Compound & Space group & Method & Static dielectric constant ε_0 \\
\hline
Ba2ScAlSe5 & Cmc21 & ML-r²SCAN and r²SCAN+rVV10 & 12.7 \\
BaGeWO6 & Cmmm & ML-r²SCAN, with HSE06's ε∞ & 22.0 \\
CaIn2P2 & P63/mmc & ML-r²SCAN & 17.0 \\
Sr2CdP2 & Cmc21 & ML-r²SCAN & 15.7 \\
Zn4O3S & Pmn21 & ML-r²SCANh & 8.7 \\
CsK3Sb2O5 & Cm & ML-r²SCANh & 7.7 \\
Cd2NiO4 & P4122 & ML-r²SCAN+U and HSE06 & 12.3 \\
K2AlGa7AgSb9 & Cmcm & ML-r²SCAN & 21.2 \\
TbFeAuSe4 & Pna21 & ML-r²SCAN & 19.0 \\
β-Li3BN2 & - & ML-r²SCAN & 9.6 \\
V3Cu8BiO16 & P21 & ML-r²SCAN and HSE06 & 15.2 \\
Sr6N2Po3 & I4/mmm & ML-r²SCAN & 16.7 \\
Ac2AuP2O & C2/m & ML-r²SCAN, with HSE06's ε∞ & 23.3 \\
Ba2PuNbO6 & C2/m & ML-r²SCAN+U and HSE06 & 38.0 \\
Y2VO5 & C2/c & ML-r²SCAN+U and HSE06 & 14.2 \\
Sr2V3O8 & P4bm & ML-r²SCAN+U and HSE06 & 13.3 \\
FeMoF5 & C2/c & ML-r²SCAN+U+rVV10 and HSE06 & 6.19 \\
MgAs2O4 & P42/mbc & ML-r²SCAN+U and HSE06 & 7.3 \\
KGd2NbO6 & P21/c & ML-HSE & 22.0 \\
NaCaF3 & P42/m & ML-r²SCAN & 7.2 \\
Cu2ZnSiBr4 & I-42m & ML-r²SCAN+rVV10 & 7.4 \\
Hf3In2SeS8 & C2221 & ML-r²SCAN+rVV10 & 20.2 \\
Ca4SbAsO8F2 & Pbcn & ML-r²SCAN & 9.8 \\
MnGaBiS4 & I-4 & ML-r²SCAN, with HSE06's ε∞ & 15.3 \\